Q: What does ML-r²SCAN+rVV10 give for the (001) face of SrNa₂Te₂ [Pnma, no. 62]?
A: The surface formation energy is 0.45 J m⁻².

Task: estimate the ML-r2SCAN meta-GGA result for the Pb/H-terminated diamond(111) interface.
Answer: interfacial energy -0.66 J m⁻²

Task: estimate the ML-r2SCAN meta-GGA result for the TaNi₂Ga/Si(100) interface.
Answer: interfacial energy 0.48 J m⁻²

Task: estimate the ML-r²SCAN+rVV10 with HSE06 band edges result for the 1L-MoSSe (Se side down)/ZrSiS interface (remark: this method failed a lab check).
Answer: Schottky barrier Φ_n 1.25 eV

Q: What does ML-r2SCAN meta-GGA give for BiCuOS [P6̄2m, no. 189]?
A: The static k value is 91.

Task: estimate the ML-r2SCAN meta-GGA result for Cs₃Rb₉BeZn₃H₂₀ [P1̄, no. 2] (remark: without LO-TO splitting).
Answer: maximum zone-center phonon frequency (no LO-TO splitting) 1636 cm^-1

Task: estimate the ML-r2SCAN meta-GGA result for CuAl₂(P₂O₇)₂ [P2₁/m, no. 11] (remark: without LO-TO splitting).
Answer: maximum zone-center phonon frequency (no LO-TO splitting) 1282 cm^-1

Task: estimate the ML-r²SCAN with HSE06 band edges result for a silicon substitutional on boron in CsBF₄ [Pnma, no. 62] (remark: further charges may be stable).
Answer: (0/1+) CTL above the VBM 7.04 eV

Task: estimate the ML-r2SCAN meta-GGA result for W and V on each other's sites in VW2Al [Ama2] (charge: 0).
Answer: defect formation energy E_form of a closely spaced antisite pair 0.21 eV

Q: What does ML-r²SCAN+rVV10 give for the 1L-α-In₂Se₃ (tetrahedral In down)/Fe(110) interface?
A: The work per unit area to rigidly separate the interface is 3.77 J m⁻².

Task: estimate the ML-r2SCAN meta-GGA result for CaMg₂PtAl₃Ge₂ [Amm2, no. 38].
Answer: ω_p 3.69 eV

Q: What does ML-HSE06, on the structure from r²SCAN give for LaTa₃O₆ [P6₃22, no. 182]?
A: The ion-clamped dielectric constant from the HSE06 hybrid functional is 7.27.

Task: estimate the ML-r2SCAN meta-GGA result for MgZn₄Ni₃O₈ [Cc, no. 9] (at 300 K).
Answer: monoisotopic lattice thermal conductivity 22.3 W/(m·K)

Q: What does ML-HSE06 hybrid DFT give for Rb₂B₂S₇ [C2/c, no. 15]?
A: The estimated bandgap energy is 3.67 eV.

Task: estimate the ML-r²SCAN+rVV10 with HSE06 band edges result for Fm-3m CaO(100) on Pmc21 AlInN2(100) [wurtzite (11-20)].
Answer: valence band lineup (CaO measured from AlInN₂) -1.61 eV

Task: estimate the ML-r²SCAN+rVV10 result for TaTe₂(201̄) [C2/m] grown on ScAlN₂(100) [Pmc2₁] [wurtzite (11-20)] (remark: this method failed a lab check).
Answer: work per unit area to separate the interface into two free surfaces 0.61 J m⁻²

Q: What does ML-HSE06 hybrid DFT give for Ca₆MgCo₄IBr₁₇ [C2/m, no. 12]?
A: The estimated bandgap energy is 3.33 eV.

Task: estimate the ML-r2SCAN meta-GGA result for Al₂Ga₇CuSe₁₀ [I4₁/a, no. 88].
Answer: bulk modulus K 32.5 GPa

Task: estimate the ML-r²SCAN+rVV10 with HSE06 band edges result for P-3m1 Sc2C(0001) on R-3m NaInSe2(01-12) (remark: this method failed a lab check).
Answer: Schottky barrier Φ_n -0.09 eV

Q: What does ML-r²SCAN with HSE06 band edges give for a silicon monovacancy in BaSr₂Si₂O₇ [Pmn2₁, no. 31] (in the growth that favours it most) (remark: further charges may be stable)?
A: The defect formation energy at mid-gap is 3.13 eV.

Task: estimate the ML-r²SCAN+rVV10 with HSE06 band edges result for Hf(0001) on a LiTaO₃(101̄0) (lithium niobate structure) substrate.
Answer: Schottky barrier Φ_n 0.66 eV

Q: What does ML-r²SCAN and r²SCAN+rVV10 give for C₃₀H₃₄P₂S₂ [P1, no. 1]?
A: The ion-clamped dielectric constant is 2.99.

Q: What does ML-r²SCAN on a learned potential's paths give for As migration by the vacancy mechanism in ScAs [Cmcm] (path: the easiest)?
A: The migration energy is 1.82 eV.

Q: What does ML-r²SCAN+rVV10 give for amorphous Ag6Si94 (remark: a learned potential made the glass)?
A: The Young's modulus is 100 GPa.

Q: What does ML-r2SCAN meta-GGA give for the (100) face of ThOsSb₃ [Pbcm, no. 57]?
A: The vacuum work function is 4.28 eV.

Task: estimate the ML-r2SCAN meta-GGA result for CdZnSeS [R3m, no. 160].
Answer: κ_L (avg., isotopically pure, 300 K, r2SCAN-BTE) 8.7 W/(m·K)

Q: What does ML-r²SCANh give for KSbTe₃O₁₂·H₂O [P1, no. 1]?
A: The ion-clamped dielectric constant is 3.36.

Q: What does ML-r2SCAN meta-GGA give for Sc₂GaFeO₆ [C2/c, no. 15]?
A: The static k value is 19.0.

Task: estimate the ML-HSE06, on the structure from r²SCAN+U result for Ba₃Mn₄Ni₃Ir₃O₂₅ [C2/c, no. 15].
Answer: ion-clamped dielectric constant from the HSE06 hybrid functional 6.94

Task: estimate the ML-r²SCAN+rVV10 with HSE06 band edges result for Pd(111) on a TiO2-terminated BaTiO₃(001) (cubic perovskite structure) substrate.
Answer: Schottky barrier Φ_n 0.47 eV

Task: estimate the ML-HSE06+SOC result for Al0.6875Ga0.3125As/ZnS0.375Se0.3125Te0.3125 on Ge(110) (remark: this method failed a lab check).
Answer: conduction band lineup (ZnS₀.₃₇₅Se₀.₃₁₂₅Te₀.₃₁₂₅ measured from Al₀.₆₈₇₅Ga₀.₃₁₂₅As) -0.20 eV

Task: estimate the ML-r²SCAN+rVV10 with HSE06 band edges result for Zn(0001) on GaN(11−20) (wurtzite structure).
Answer: Schottky barrier Φ_n 1.09 eV